Estimates for ideal, clean interfaces

With ML-r2SCAN+rVV10, we obtain for orthorhombic MgB$_4$(001) covered by hexagonal Mo$_2$GaC(0001) (remark: this method failed a lab check: work of separation) an ideal work of separation (W$_{sep}$) of 5.32 J/m^2. With ML-r2SCAN+rVV10, we obtain for cubic RuAl(100) covered by hexagonal Pd$_2$Ge(10$\bar{1}$0) an ideal work of separation (W$_{sep}$) of 4.27 J/m^2. With ML-r2SCAN+rVV10, we obtain for tetragonal FePt(001) covered by cubic ErSb(100) an ideal work of separation (W$_{sep}$) of 2.67 J/m^2. Calculations on rhombohedral SbI$_3$(01$\bar{1}$2) covered by hexagonal Tc(0001) with ML-r2SCAN+rVV10 (remark: this method failed a lab check: work of separation) yield an ideal work of separation (W$_{sep}$) of 2.03 J/m^2. Calculations on orthorhombic LaYO$_3$(110) covered by CrB-type TaB(111) with ML-r2SCAN+rVV10 (remark: this method failed a lab check: work of separation) yield an ideal work of separation (W$_{sep}$) of 1.76 J/m^2. With ML-r2SCAN+rVV10, we obtain for Fm-3m CaF2(110) on Fddd Sc2Se3(001) an ideal work of separation (W$_{sep}$) of 0.84 J/m^2. Calculations on rhombohedral NaLuS$_2$(0001) covered by cubic NaCl(100) with ML-r2SCAN+rVV10 yield an ideal work of separation (W$_{sep}$) of 0.4 J/m^2. With ML-r2SCAN+rVV10, we obtain for ilmenite-type CaSnO$_3$(01$\bar{1}$2) covered by hexagonal AlN(0001)A an ideal work of separation (W$_{sep}$) of 2.32 J/m^2. With ML-r2SCAN+rVV10, we obtain for Pm-3m YPt3(110) on I4/mmm Bi2O2Se(112) (remark: this method failed a lab check: work of separation) an ideal work of separation (W$_{sep}$) of 2.13 J/m^2. Calculations on orthorhombic MgGeN$_2$(100) covered by hexagonal Nb$_3$Se$_4$(10$\bar{1}$0) with ML-r2SCAN+rVV10 (remark: this method failed a lab check: work of separation) yield an ideal work of separation (W$_{sep}$) of 1.84 J/m^2. Calculations on rhombohedral KErTe$_2$(0001) covered by rhombohedral Bi$_2$GeTe$_4$(0001) with ML-r2SCAN+rVV10 yield an ideal work of separation (W$_{sep}$) of 0.29 J/m^2. With ML-r2SCAN+rVV10, we obtain for tetragonal AgLaOS(001) covered by cubic GeTe(110) an ideal work of separation (W$_{sep}$) of 0.98 J/m^2. With ML-r2SCAN+rVV10, we obtain for N-terminated tungsten carbide-structured TaN(10$\bar{1}$2) with a CuZn(110) overlayer (remark: this method has passed no lab check, and failed one on pairs that react) a separation work of 1.76 J/m^2. With ML-r2SCAN+rVV10, we obtain for bcc V(100) covered by tetragonal Mo$_2$B(211) an ideal work of separation (W$_{sep}$) of 4.95 J/m^2. With ML-r2SCAN+rVV10, we obtain for tetragonal MgF$_2$(100) covered by hexagonal AuSn(10$\bar{1}$1) (remark: this method failed a lab check: work of separation) an ideal work of separation (W$_{sep}$) of 0.31 J/m^2. With ML-r2SCAN+rVV10, we obtain for tetragonal Cu$_2$HgSiTe$_4$(110) covered by hexagonal LaGa$_2$(10$\bar{1}$1) (remark: this method failed a lab check: work of separation) an ideal work of separation (W$_{sep}$) of 1.38 J/m^2.